Estimates from a network trained on simulations for materials that may not exist

[ML-r2SCAN meta-GGA] VIr4Sb3 (space group I4/mmm): interband ε_2 at 1.5 eV = 32
[ML-r2SCAN meta-GGA] ZrHf3SiC3 (space group P-1, No. 2): interband ε_2 at 1.5 eV = 20